Learned estimates of DFT results for known or invented materials (not calculations):

- Fe2AuGaTe4 (space group I-42m): ML-HSE06 estimated energy band gap 1.23 eV
- Co2Mn4O10(TeO3) (space group P1): ML-HSEsol estimated energy band gap 2.14 eV